compound & method & interface energy [J/m²] \\
\hline
Ti$_{2}$AlC/AlGaN$_{2}$(0001) interface & ML-r2SCAN meta-GGA & -1.95 \\